Please note that all values here are machine-learned estimates of the indicated method's results, not actual calculations or measurements. Some random noise has been added.

If surrogate r²SCAN is used for CuAu(101) on CrB-type TaB(111) with a sheet density of 3.1e14 H atoms per cm² trapped beneath the film (remark: not checked against measurements), the resulting work of adhesion (energy per area to part the interface into relaxed surfaces, leaving the impurity where the energy is lower) is about 2.44 J m⁻².
With surrogate HSE06, the binding energy (drop in energy from two distant neutral defects to one neutral pair) for substitutional C on the Mo site adjacent to one Pt atom adsorbed on the sheet in ML MoTe₂ is about 3.4 eV.
Turning to an Al interstitial complexed with Ru substituting for N in orthorhombic Si<sub>2</sub>N<sub>2</sub>O (Cmc2<sub>1</sub>), the surrogate HSE06 pair binding energy for neutral pair from neutral constituents (positive means attraction) amounts to 4.0 eV.
Modelling the Ni(001)-on-HfO₂(001) (baddeleyite type) interface carrying 1/3 ML of Ti (remark: this method failed a lab check: a work of adhesion's change between two substrates) with surrogate r²SCAN+rVV10, one finds that the work of separation is about 2.26 J m⁻².
